# Predictions of a model fitted to DFT for real and hypothetical materials (not calculations)

Within ML-r2SCAN meta-GGA, CsSmCdSe3 (Cmcm, #63) is found to have a vibrational free energy (1000 K) of -517 meV/atom.
Within ML-r2SCAN+U, Li2FeW2O8 (P-1) is found to have a vibrational free energy (1000 K) of -196 meV/atom.
Within ML-r2SCAN meta-GGA, nickel(II) pyrovanadate (P-1, #2) is found to have a vibrational free energy (1000 K) of -192 meV/atom.
Within ML-r2SCAN meta-GGA, RuIrPd2 (R3m, #160) is found to have a vibrational free energy (1000 K) of -410 meV/atom.
Within ML-r2SCAN meta-GGA, Ba2Pr(LaO3)2Br (P2_1/m, #11) is found to have a vibrational free energy (1000 K) of -361 meV/atom.
B2CrO6 (P1, #1) was studied in ML-r2SCAN meta-GGA, where its vibrational free energy (1000 K) equals -117 meV/atom.
Ba3Ca3Ge3Te4S8 (P23, #195) was studied in ML-r2SCAN+rVV10, where its vibrational free energy (1000 K) equals -428 meV/atom.
InGeTaO6 (P4_2nm, #102) was studied in ML-r2SCAN meta-GGA, where its vibrational free energy (1000 K) equals -194 meV/atom.
YAg7Sn2Au5 (F222, #22) was studied in ML-r2SCAN meta-GGA, where its vibrational free energy (1000 K) equals -556 meV/atom.
Y2VIrO8 (Cmmm, #65) was studied in ML-r2SCAN meta-GGA, where its vibrational free energy (1000 K) equals -218 meV/atom.
Nb4FeNi3P4 (I-4m2) was studied in ML-r2SCAN meta-GGA, where its vibrational free energy (1000 K) equals -286 meV/atom.
Within ML-r2SCAN meta-GGA, KTlBiF6 (Pc, #7) is found to have a vibrational free energy (1000 K) of -396 meV/atom.
Within ML-r2SCAN+U, NiPt(BO3)2 (R-3, #148) is found to have a vibrational free energy (1000 K) of -103 meV/atom.
Within ML-r2SCAN meta-GGA, LiYP2O7 (P2_1, #4) is found to have a vibrational free energy (1000 K) of -154 meV/atom.
Ca3HfTh2N6 (C2/m) was studied in ML-r2SCAN meta-GGA, where its vibrational free energy (1000 K) equals -275 meV/atom.
Zn2Si2SbP3 (C2) was studied in ML-r2SCAN meta-GGA, where its vibrational free energy (1000 K) equals -305 meV/atom.
UAsC (Pm, #6) was studied in ML-r2SCAN meta-GGA, where its vibrational free energy (1000 K) equals -326 meV/atom.
Within ML-r2SCAN meta-GGA, Cu2TiTl (Fm-3m, #225) is found to have a vibrational free energy (1000 K) of -452 meV/atom.
CoMnWO6 (P-31c, #163) was studied in ML-r2SCAN+U, where its vibrational free energy (1000 K) equals -185 meV/atom.
CdIn4P4S (R3m, #160) was studied in ML-r2SCAN+rVV10, where its vibrational free energy (1000 K) equals -382 meV/atom.
Within ML-r2SCAN+U, Cu2SiO3 (C2, #5) is found to have a vibrational free energy (1000 K) of -236 meV/atom.
Within ML-r2SCAN meta-GGA, BeCd3Ga7Ag7Te11S7 (P-1, #2) is found to have a vibrational free energy (1000 K) of -465 meV/atom.
technetium(III) bromide (R-3m, #166) was studied in ML-r2SCAN+rVV10, where its vibrational free energy (1000 K) equals -451 meV/atom.
Within ML-r2SCAN meta-GGA, YDyO3 (P6_3cm, #185) is found to have a vibrational free energy (1000 K) of -242 meV/atom.
Within ML-r2SCAN+U, W(PO4)F (C2/c) is found to have a vibrational free energy (1000 K) of -181 meV/atom.
YSc3Se4 (P3m1, #156) was studied in ML-r2SCAN meta-GGA, where its vibrational free energy (1000 K) equals -400 meV/atom.
Within ML-r2SCAN+rVV10, MgZnTe2 (Pmn21) is found to have a vibrational free energy (1000 K) of -460 meV/atom.
Within ML-r2SCAN meta-GGA, Tl2PdF8 (C2/m, #12) is found to have a vibrational free energy (1000 K) of -342 meV/atom.
ordered Hg0.5Zn0.5S (P-4m2, #115) was studied in ML-r2SCAN+rVV10, where its vibrational free energy (1000 K) equals -422 meV/atom.
RhBSe3 (C2/c, #15) was studied in ML-r2SCAN meta-GGA, where its vibrational free energy (1000 K) equals -300 meV/atom.
Within ML-r2SCAN meta-GGA, Sr3Ge2O7 (Ima2, #46) is found to have a vibrational free energy (1000 K) of -245 meV/atom.
SrAu2F8 (P2_1/c, #14) was studied in ML-r2SCAN meta-GGA, where its vibrational free energy (1000 K) equals -330 meV/atom.